Machine-learning estimates, not calculations

At the estimated HSE06 hybrid DFT level, the vacancy-Mn pair (V(Hf)–Mn(i)) in monoclinic HfO2 shows a binding energy (> 0 is attractive) for (V(Hf)–Mn(i)) (q = -1) from V(Hf) (q = -4) + Mn(i) (q = +3) of 5.69 eV.